Estimated by a model fitted to DFT

* Im-3m niobium (100)/Pa-3 magnesium ditelluride (100): ML-predicted r2SCAN+rVV10 (remark: this method failed a lab check: work of separation) work of separation per unit area 2.74 J m⁻²
* iron (110)–tantalum(V) nitride (011) interface: ML-predicted r2SCAN+rVV10 (remark: this method failed its lab check) interface separation energy 2.45 J m⁻²
* zinc (0001)–ruthenium diboride (210) interface: ML-predicted r2SCAN+rVV10 (remark: this method has passed no lab check, and failed one on pairs that react) interface separation energy 2.27 J m⁻²
* P6₃/mmc gallium(II) sulfide (0001)/F-43m gallium antimonide (100): ML-predicted r2SCAN+rVV10 work of separation per unit area 0.22 J m⁻²
* P-3m1 Co₂AlSi₂ (0001)/P6₃/mmc strontium (10-11): ML-predicted r2SCAN+rVV10 work of separation per unit area 2.27 J m⁻²
* Fm-3m tantalum nitride (100)/P6/mmm lithium nitride (11-20): ML-predicted r2SCAN+rVV10 (remark: this method failed a lab check: work of separation) work of separation per unit area 2.37 J m⁻²
* Fd-3m LiGa(111) on P63/mmc Ru(0001): ML-predicted r2SCAN+rVV10 work of separation per unit area 2.64 J m⁻²
* P-6m2 niobium nitride (10-12)/C2/c magnesium metagermanate (110): ML-predicted r2SCAN+rVV10 (remark: this method failed a lab check: work of separation) work of separation per unit area 2.1 J m⁻²